Within ML-DFT-r2SCAN, the interface between Ru₂Si and β-Ga₂O₃(010) is found to have an interface energy of 1.77 J/m².

the interface between VB₂ and CdSe(0001̄) was studied in ML-DFT-r2SCAN, where its interface energy equals 1.38 J/m².

the interface between Zr₃Co and 6H-SiC(0001) was studied in ML-DFT-r2SCAN, where its interface energy equals 0.68 J/m².

CaSi2 on BAs(110) was studied in ML-DFT-r2SCAN, where its interface energy equals -0.02 J/m².

Within ML-DFT-r2SCAN, the interface between HfPd₃ and Cd₂SeTe(001) is found to have an interface energy of 1.03 J/m².

the interface between Nb₃Sb and 4H-SiC(0001̄) was studied in ML-DFT-r2SCAN, where its interface energy equals 1.73 J/m².

the interface between HfSn and AlGaN₂(101̄0) was studied in ML-DFT-r2SCAN, where its interface energy equals -0.05 J/m².

Within ML-DFT-r2SCAN, Pt3Te4 on InP(001) is found to have an interface energy of 0.52 J/m².

CaSn3 on BAs(110) was studied in ML-DFT-r2SCAN, where its interface energy equals 0.44 J/m².

Be on InGaP2(110) was studied in ML-DFT-r2SCAN, where its interface energy equals 1.58 J/m².

the interface between TiAl and ZnTe(110) was studied in ML-DFT-r2SCAN, where its interface energy equals 0.75 J/m².

Within ML-DFT-r2SCAN, the interface between Cd and GaN(0001) is found to have an interface energy of 1.23 J/m².

Co on GaN(0001) was studied in ML-DFT-r2SCAN, where its interface energy equals 2.78 J/m².

the interface between LaSi₂ and ZnO(0001̄) was studied in ML-DFT-r2SCAN, where its interface energy equals -4.02 J/m².

the interface between Lu and Si(110), with interfacial W was studied in ML-DFT-r2SCAN, where its interface energy equals -1.09 J/m².

Within ML-DFT-r2SCAN, ScRh3 on AlGaAs2(001) is found to have an interface energy of -0.04 J/m².

the interface between Li and AlN(0001) was studied in ML-DFT-r2SCAN, where its interface energy equals 1.26 J/m².

Within ML-DFT-r2SCAN, CaBi2 on InP(001) is found to have an interface energy of -0.23 J/m².

Within ML-DFT-r2SCAN, the interface between LaPb₃ and InAlAs₂(001) is found to have an interface energy of -0.10 J/m².

Within ML-DFT-r2SCAN, the interface between IrSn₂ and SiGe(001) is found to have an interface energy of 0.74 J/m².

Within ML-DFT-r2SCAN, the interface between Hf₂Si and AlAs(110) is found to have an interface energy of 1.06 J/m².

the interface between HfSi₂ and Ge(111) was studied in ML-DFT-r2SCAN, where its interface energy equals 0.72 J/m².

Within ML-DFT-r2SCAN, the interface between CoSn₂ and GaAs(110) is found to have an interface energy of 0.74 J/m².

Within ML-DFT-r2SCAN, the interface between Hf₅Ge₃ and H-terminated diamond(001) is found to have an interface energy of 1.85 J/m².

the interface between K and InAlP₂(001) was studied in ML-DFT-r2SCAN, where its interface energy equals -0.10 J/m².

the interface between TiB and GaN(101̄0) was studied in ML-DFT-r2SCAN, where its interface energy equals 0.84 J/m².

the interface between VPt₃ and H-terminated diamond(111) was studied in ML-DFT-r2SCAN, where its interface energy equals 0.84 J/m².

the interface between TiAl₂ and Si(001) was studied in ML-DFT-r2SCAN, where its interface energy equals 0.97 J/m².

Within ML-DFT-r2SCAN, TiRe on AlGaAs2(110) is found to have an interface energy of 0.56 J/m².

the interface between TiC and CdTe(001) was studied in ML-DFT-r2SCAN, where its interface energy equals 0.86 J/m².

the interface between VB and GaP(001) was studied in ML-DFT-r2SCAN, where its interface energy equals 1.83 J/m².

Within ML-DFT-r2SCAN, the interface between Ni₂Ge and InGaP₂(001) is found to have an interface energy of 0.82 J/m².